Surrogate-model predictions

Q: What does ML-estimated r2SCAN+rVV10 give for scandium diboride (10-11) on TmMg(110)?
A: The work of separation is 2.8 J m-2.

Q: What does ML-estimated r2SCAN+rVV10 give for P63/mmc MnAs(10-10) on Fd-3m CoAl2O4(100) (remark: this method failed a lab check: work of separation)?
A: The work of separation is 1.6 J m-2.

Task: estimate the ML-estimated r2SCAN+rVV10 result for lead(001) in contact with N-terminated ε-TaN-type tantalum nitride (11−21) (remark: this method has passed no lab check, and failed one on pairs that react).
Answer: work of separation 1.1 J m-2

Q: What does ML-estimated r2SCAN+rVV10 give for dirhodium phosphide (111) on iridium(110)?
A: The work of separation is 3.8 J m-2.

Q: What does ML-estimated r2SCAN+rVV10 give for sodium selenide (110) on rubidium chloride (100)?
A: The work of separation is 0.4 J m-2.

Q: What does ML-estimated r2SCAN+rVV10 give for antimony(0001) in contact with tungsten dioxide (100) (remark: this method has passed no lab check, and failed one on pairs that react)?
A: The work of separation is 0.7 J m-2.

Task: estimate the ML-estimated r2SCAN+rVV10 result for magnesium germanium phosphide (110) on strontium pyroborate (001).
Answer: work of separation 1.1 J m-2

Task: estimate the ML-estimated r2SCAN+rVV10 result for dysprosium dihydride (111) on niobium ditelluride (20-1).
Answer: work of separation 1.4 J m-2